Surrogate-model predictions

With ML-estimated r2SCAN+rVV10, we obtain for a film of Ba₂ZnAs₂(010) on BaS₃(001) a work of separation of 0.94 J/m².